Machine-learning estimates, not calculations

Calculations on Cl interstitial migration in gallium mononitride [#186] (wurtzite, q = +3) with estimated r2SCAN yield a migration barrier of 1.58 eV.